Machine-learning estimates (not first-principles results).

With ML-r2SCAN+rVV10, we obtain for orthorhombic LaLuO3(100)/triclinic Nb2Se9(001) (remark: this method failed a lab check) a separation work of 0.7 J/m².
Calculations on cubic HfO2(110)/tetragonal AgInS2(110) with ML-r2SCAN+rVV10 (remark: this method failed a lab check) yield a separation work of 1.1 J/m².
Calculations on a-Ge40P10Se24Te26 with ML-r2SCAN with HSE06's shift (remark: a learned potential made the glass; this method failed a lab check) yield an estimated optical band gap (Tauc) of 0.6 eV.
Calculations on Rh2AuSi (space group Amm2) with ML-r²SCAN yield an estimated bandgap of 0.0 eV.
Calculations on amorphous Ga26Se20Te54 with ML-r2SCAN+rVV10 (remark: a learned potential made the glass) yield a density of 5.2 g/cm³.
Calculations on rhombohedral Sc2CrMo2O12 (space group R3m) with ML-HSE yield an electronic dielectric constant of 3.2.
Calculations on trigonal Zr2TaMnB5 (space group P3m1) with ML-r²SCAN yield a modulus of elasticity in shear of 187 GPa.
With ML-r2SCAN with hybrid band edges, we obtain for amorphous Si0.7Dy0.3O1.13N0.48 on GaN (remark: a learned potential made the glass; this method failed a lab check; 4f levels left out) an electron tunneling barrier of 2.7 eV.
With ML-r2SCAN+rVV10, we obtain for AgPtSe2 (space group P21/m) a plasma frequency of 2.6 eV.
With ML-r²SCAN, we obtain for the interface between crystalline Ir3Ta and amorphous Al2O3, with 2 interfacial O atoms per nm² (remark: a learned potential made the glass) an unrelaxed interfacial separation energy per unit area of 2.7 J/m².
Calculations on tetragonal Sr3Ga4Mo2Au2 (space group P4/nmm) with ML-r²SCAN yield a plasma frequency of 3.0 eV.
With ML-RPBE, we obtain for the (10-10) surface of Y6MnGa2 (space group P-62m) a ΔE_H (RPBE) of -0.9 eV.
Calculations on monoclinic LaSe2F (space group Pm) with ML-HSE yield an estimated bandgap of 1.1 eV.
With ML-r2SCAN+rVV10, we obtain for a-Ta2O5-HfO2-SiO2 (38.9 mol% Ta2O5 and 12.5 mol% SiO2, balance HfO2) (remark: a learned potential made the glass) a formation energy of -3.2 eV/atom.
Calculations on the interface between crystalline Be3ZrP4 and amorphous HfO2 with ML-r²SCAN (remark: a learned potential made the glass) yield an unrelaxed interfacial separation energy per unit area of 2.5 J/m².
Calculations on monoclinic La2CuIrO6 (space group P2_1/c) with ML-PBEsol+U (remark: without LO-TO splitting) yield a highest-frequency Γ mode without LO–TO splitting of 626 cm^-1.
Calculations on cubic Mg2ScIn6Au3 (space group F-43m) with ML-r²SCAN yield a plasma frequency of 4.3 eV.
With ML-r2SCAN+rVV10, we obtain for triclinic C22H22CuN8O4 (space group P-1) an electron effective mass m* of 25 m_e.
With ML-r²SCAN, we obtain for monoclinic Na2Li4Cu3N3 (space group P2) an incompressibility of 55 GPa.
Calculations on orthorhombic Ba6Zn2Sn (space group Immm) with ML-r²SCAN yield an estimated bandgap of 0.0 eV.
Calculations on a body-centered cubic Mo(110) contact to cubic CaS(100) with ML-r2SCAN+rVV10 with HSE06 band edges (remark: this method failed a lab check) yield an n-type barrier height of 0.4 eV.
With ML-r²SCAN, we obtain for trigonal WMo2Te4Se2 (space group P3m1) a total (electronic + ionic) dielectric constant of 14.
With ML-HSE06+D3, we obtain for Ba3Sc2O5F2 (space group I4/mmm) a heat of formation of -3.6 eV/atom.
Calculations on monolayer PtTe2 on Y(0001) with ML-r2SCAN+rVV10 with HSE06 band edges (remark: this method failed a lab check) yield an n-type barrier height of 1.0 eV.